Crystal  Space group  Theory  Estimated VBM–CBM gap [eV]
Mn3Sr4O10  Pbca  ML-hybrid DFT (HSE06)  3.53
Mo2Tc3O2N8H5  P3m1  ML-hybrid DFT (HSE06)  1.02
SbB2O4F  P32  ML-hybrid DFT (HSE06)  5.75
AlCuSr2O5  Ima2  ML-hybrid DFT (HSE06)  1.51
SnIn4Se7  Pc  ML-hybrid DFT (HSE06)  2.13
AlP3O6  P21  ML-hybrid DFT (HSE06)  3.92
H8IrPdPbO8  P-1  ML-hybrid DFT (HSE06)  1.91
Al2GeO5  P-6  ML-hybrid DFT (HSE06)  5.16
Li2Sr3S4  P63mc  ML-hybrid DFT (HSE06)  3.74
Cs3As2Br3I6  P-3m1  ML-hybrid DFT (HSE06)  2.00
TaYbRa2O6  R3m  ML-HSE06 with spin-orbit coupling  4.66
CdK2GeBr6  R3  ML-hybrid DFT (HSE06)  2.56
Hg2MgS3  Imm2  ML-hybrid DFT (HSE06)  1.57
Sr6Fe2OsC6N6  P-1  ML-hybrid DFT (HSE06)  1.53
Mo3KSi2O9  Ama2  ML-hybrid DFT (HSE06)  2.38
Be5SnBr12  C2/m  ML-hybrid DFT (HSE06)  4.35